Predictions of a model fitted to DFT for real and hypothetical materials (not first-principles results).

[ML-r2SCAN meta-GGA] Na3Mg2PaS6 (P212121): hole eff. mass = 2.97 m₀